amorphous Al₂O₃-Nb₂O₅-ZrO₂ (35.1 mol% Nb₂O₅ and 19.8 mol% ZrO₂, balance Al₂O₃) by ML-r2SCAN+rVV10 (remark: a learned potential made the glass) -> Young's modulus 115 GPa
amorphous B₄Co₈₂P₁₄ by ML-r2SCAN (remark: a learned potential made the glass; the modulus is about 15% above a fully relaxed glass's) -> Young's modulus 160 GPa
amorphous Sb₃Se₁₆Y₈₁ by ML-r2SCAN+rVV10 (remark: a learned potential made the glass) -> Young's modulus 49 GPa
amorphous SiO₂-CaO-GeO₂ (15 mol% CaO and 14 mol% GeO₂, balance SiO₂) by ML-r2SCAN+rVV10 (remark: a learned potential made the glass) -> Young's modulus 63 GPa